Q: What does ML-DFT-r2SCAN give for triclinic BiTa3Rb6O12 in P1, No. 1 (remark: without LO-TO splitting)?
A: The top zone-centre optical mode is 869 cm-1.

Q: What does ML-DFT-r2SCAN give for orthorhombic TiBi2O5 in Pnma, No. 62 (remark: without LO-TO splitting)?
A: The top zone-centre optical mode is 839 cm-1.